formula & symmetry & case & functional & anharmonic phonon linewidth as a percentage of phonon frequency (weighted by heat capacity) \\
\hline
Nb4Co5As5 & I-4 & at 300 K & ML-r2SCAN meta-GGA & 0.39 \\
Li2Ba2HfS5 & P2/c & at 300 K & ML-r2SCAN+rVV10 & 3.95 \\
monoclinic Ca₃HfZr₂N₆ & C2/m, no. 12 & at 300 K & ML-r2SCAN meta-GGA & 2.26 \\
orthorhombic Cs₂P₂O₆ & Immm, no. 71 & at 300 K & ML-r2SCAN+rVV10 & 6.42 \\
tetragonal Hf₈AlIn₃CoBi₈Ir₃ & I-42d, no. 122 & at 300 K & ML-r2SCAN meta-GGA & 0.67 \\
BaCa3Si2 & Pmc21 & at 300 K & ML-r2SCAN meta-GGA & 2.37 \\
MgCrAlO4 & P4122 & at 300 K & ML-r2SCAN+U & 0.47 \\
tetragonal YAg₃OIBr₃ & P4/nmm, no. 129 & at 300 K & ML-r2SCAN meta-GGA & 7.90 \\
monoclinic Ba₇TaV₄N₁₃ & C2/c, no. 15 & at 300 K & ML-r2SCAN meta-GGA & 2.79 \\
tetragonal Ag₂ZnSiSe₄ & I-4, no. 82 & at 300 K & ML-r2SCAN+rVV10 & 5.69 \\
Ga3SbTeSe2 & P1 & at 300 K & ML-r2SCAN+rVV10 & 0.85 \\
orthorhombic Ba₃SiO₄F₂ & Pnma, no. 62 & at 300 K & ML-r2SCAN+U & 5.45 \\
monoclinic Ca₃H₃BrCl₂ & P2₁/c, no. 14 & at 300 K & ML-r2SCAN+rVV10 & 2.40 \\
Ba4CoNbO8 & Cmmm & at 300 K & ML-r2SCAN+U & 2.64 \\
MnRh2S4 & P42nm & at 300 K & ML-r2SCAN meta-GGA & 0.60 \\
monoclinic chromium niobate & C2/m, no. 12 & at 300 K & ML-r2SCAN+U & 1.08 \\
monoclinic CsFeGe₂O₆ & C2/c, no. 15 & at 300 K & ML-r2SCAN+U & 2.12 \\
monoclinic IrSbS₄ & C2/m, no. 12 & at 300 K & ML-r2SCAN+rVV10 & 0.52 \\
cubic Cs₂SiCl₆ & Fm-3m, no. 225 & at 300 K & ML-r2SCAN+rVV10 & 4.21 \\
tetragonal CdBeS₂ & P-4m2, no. 115 & at 300 K & ML-r2SCAN meta-GGA & 1.01 \\
rhombohedral Sc₂Se₂S & R3m, no. 160 & at 300 K & ML-r2SCAN+rVV10 & 1.69 \\
orthorhombic vanadyl arsenate & Pnma, no. 62 & at 300 K & ML-r2SCAN meta-GGA & 2.00 \\
monoclinic Ba₂SrAl₂P₄ & C2/m, no. 12 & at 300 K & ML-r2SCAN+rVV10 & 1.43 \\
tetragonal ordered Cd₀.₅Zn₀.₅S₂C₂N₂ & I-4, no. 82 & at 300 K & ML-r2SCAN meta-GGA & 6.70 \\